ML estimates for known or invented materials

AlY2Zn7 (P-4m2) was studied in ML-DFT (r2SCAN), where its hydrostatic bulk modulus equals 86 GPa.
Within ML-DFT (r2SCAN), Ba14Bi7LaSi9Zn2 (Cmme) is found to have a hydrostatic bulk modulus of 31 GPa.
Within ML-DFT (r2SCAN), B2CaPd3Y (I4/mmm) is found to have a hydrostatic bulk modulus of 114 GPa.
O4SbW (C2/c) was studied in ML-r2SCAN+U, where its hydrostatic bulk modulus equals 90 GPa.
Ga3Zn7 (C2/m) was studied in ML-DFT (r2SCAN), where its hydrostatic bulk modulus equals 73 GPa.
Within ML-DFT (r2SCAN), ErY2CuO6 (C2/m) is found to have a hydrostatic bulk modulus of 151 GPa.
Within ML-DFT (r2SCAN), GaNbO4 (Pnc2) is found to have a hydrostatic bulk modulus of 196 GPa.
Within ML-DFT (r2SCAN), BaBiS (P63/mmc) is found to have a hydrostatic bulk modulus of 40 GPa.
Within ML-r2SCAN+rVV10, RhY (R-3m) is found to have a hydrostatic bulk modulus of 103 GPa.
MgTaCo2 (P4/mmm) was studied in ML-DFT (r2SCAN), where its hydrostatic bulk modulus equals 123 GPa.
CrP2Sr (Cmce) was studied in ML-DFT (r2SCAN), where its hydrostatic bulk modulus equals 54 GPa.
CaLa3Zn3 (Cmmm) was studied in ML-DFT (r2SCAN), where its hydrostatic bulk modulus equals 37 GPa.
Within ML-r2SCAN+rVV10, YSbBr (I4/mmm) is found to have a hydrostatic bulk modulus of 48 GPa.
NdO4Rb5 (Pmmn) was studied in ML-DFT (r2SCAN), where its hydrostatic bulk modulus equals 28 GPa.
Au3Ge2MnZr3 (Pm) was studied in ML-DFT (r2SCAN), where its hydrostatic bulk modulus equals 134 GPa.
tetragonal NbRu was studied in ML-DFT (r2SCAN), where its hydrostatic bulk modulus equals 243 GPa.